Surrogate-model predictions

According to surrogate r2SCAN+rVV10, R-3c LaCuO3(11-20) on P63/mcm Hf5Ge3(10-10) has an interface separation energy of 6.4 J m-2.

According to surrogate r2SCAN+rVV10, an Y4C5(100)/Ru(0001) stack has an interface separation energy of 2.3 J m-2.

According to surrogate r2SCAN+rVV10, a Lu2Sn2O7(110)/BeTe(110) stack has an interface separation energy of 0.7 J m-2.

At the surrogate r2SCAN+rVV10 level, Pm-3m HfRu(110) on Ibam Ti6Ge5(110) shows an interface separation energy of 3.6 J m-2.

According to surrogate r2SCAN+rVV10, a MoB2(10-11)/ZrSiO4(110) stack (remark: this method failed a lab check: work of separation) has an interface separation energy of 1.7 J m-2.

At the surrogate r2SCAN+rVV10 level, P21/m HfS3(001) on Pnma Sr2Sn(100) shows an interface separation energy of 1.1 J m-2.

At the surrogate r2SCAN+rVV10 level, Ni(111) on top of tungsten carbide-structured MoC(10−11) (remark: this method has passed no lab check, and failed one on pairs that react) shows a work of interfacial separation per unit area of 4.1 J m-2.

According to surrogate r2SCAN+rVV10, Pm-3m YPd3(110) on Fd-3m LiGa(100) has an interface separation energy of 2.9 J m-2.